{"compound": "HfOs/F-terminated diamond(001) interface", "method": "ML-r²SCAN", "interfacial energy [J/m2]": -1.72}
{"compound": "VNi3/Cd2SeTe(001) interface", "method": "ML-r²SCAN", "interfacial energy [J/m2]": 1.10}